Estimates for ideal, clean interfaces

Task: estimate the ML-estimated r2SCAN+rVV10 result for MoP2(010) on a Nb3B4(001) substrate.
Answer: work of separation 3.39 J/m²

Q: What does ML-estimated r2SCAN+rVV10 give for the CuAu(101)/TiB(101) interface (remark: this method has passed no lab check, and failed one on pairs that react)?
A: The work of separation is 2.98 J/m².

Task: estimate the ML-estimated r2SCAN+rVV10 result for NiMnSb(110) on a NbSe2(0001) substrate.
Answer: work of separation 1.11 J/m²

Q: What does ML-estimated r2SCAN+rVV10 give for Co2AlSi2(11-20) on an Ag2O(100) substrate (remark: this method failed a lab check: work of separation)?
A: The work of separation is 2.89 J/m².

Task: estimate the ML-estimated r2SCAN+rVV10 result for NbP(101) on an In(110) substrate.
Answer: work of separation 2.02 J/m²

Task: estimate the ML-estimated r2SCAN+rVV10 result for P21/m NbSe3(001) on Fm-3m NaF(100) (remark: this method failed a lab check: work of separation).
Answer: work of separation 0.26 J/m²

Q: What does ML-estimated r2SCAN+rVV10 give for CaGa2As2(10-14) on a ZnAl2O4(111) substrate?
A: The work of separation is 2.05 J/m².

Task: estimate the ML-estimated r2SCAN+rVV10 result for PtGe(011) on a Ga2S3(010) substrate (remark: this method failed a lab check: work of separation).
Answer: work of separation 0.63 J/m²

Q: What does ML-estimated r2SCAN+rVV10 give for CuAl2(110) on a wurtzite CuI(0001)B substrate (remark: this method failed a lab check: work of separation)?
A: The work of separation is 0.35 J/m².

Q: What does ML-estimated r2SCAN+rVV10 give for Fm-3m PtIn2(111) on P-3m1 CaMg2As2(10-11) (remark: this method failed a lab check: work of separation)?
A: The work of separation is 1.06 J/m².

Q: What does ML-estimated r2SCAN+rVV10 give for Mg(10-10) on a ZrS2(0001) substrate (remark: this method failed a lab check: work of separation)?
A: The work of separation is 0.89 J/m².

Q: What does ML-estimated r2SCAN+rVV10 give for Ti8Se3(001) on a Sc2C(01-11) substrate?
A: The work of separation is 2.33 J/m².

Q: What does ML-estimated r2SCAN+rVV10 give for In(101) on a hexagonal La(0001) substrate?
A: The work of separation is 2.05 J/m².

Task: estimate the ML-estimated r2SCAN+rVV10 result for TiAl3(112) on a Hf(0001) substrate.
Answer: work of separation 3.66 J/m²

Task: estimate the ML-estimated r2SCAN+rVV10 result for TaRu(101) on an AgScO2(01-12) substrate (remark: this method failed a lab check: work of separation).
Answer: work of separation 2.46 J/m²

Task: estimate the ML-estimated r2SCAN+rVV10 result for the Al(001)/TiAl-terminated Ti3AlN(111) interface (remark: this method has passed no lab check, and failed one on pairs that react).
Answer: work of separation 3.24 J/m²

Q: What does ML-estimated r2SCAN+rVV10 give for Au(111) on a Be(10-10) substrate?
A: The work of separation is 2.84 J/m².

Q: What does ML-estimated r2SCAN+rVV10 give for Cmcm HfGe2(010) on P63/mmc MoS2(0001) (remark: this method failed a lab check: work of separation)?
A: The work of separation is 0.89 J/m².

Q: What does ML-estimated r2SCAN+rVV10 give for F-43m CdS(110) on P21/m ZrS3(001)?
A: The work of separation is 0.23 J/m².

Q: What does ML-estimated r2SCAN+rVV10 give for Pm-3m TbHg(111) on P63mc Ru7B3(10-10)?
A: The work of separation is 4.06 J/m².

Task: estimate the ML-estimated r2SCAN+rVV10 result for BeO(11-20) on a CsAu(110) substrate.
Answer: work of separation 0.37 J/m²

Q: What does ML-estimated r2SCAN+rVV10 give for the AgMg(110)/LiGaO2(100) interface (remark: this method failed a lab check: a work of adhesion's change between two substrates)?
A: The work of separation is 1.73 J/m².

Task: estimate the ML-estimated r2SCAN+rVV10 result for Pt2Si(100) on a PtSi(101) substrate.
Answer: work of separation 2.74 J/m²

Q: What does ML-estimated r2SCAN+rVV10 give for Fm-3m SrTe(100) on R-3c GaBO3(10-11)?
A: The work of separation is 1.05 J/m².